Task: estimate the ML-r²SCAN+U+rVV10 shifted to the HSE06 gap result for TcSrCl₆ (space group C2, no. 5).
Answer: optical birefringence at 589 nm 0.059

Q: What does ML-r²SCAN+U shifted to the HSE06 gap give for SrCo(SO4)2 (space group C2/m)?
A: The optical birefringence at 589 nm is 0.0250.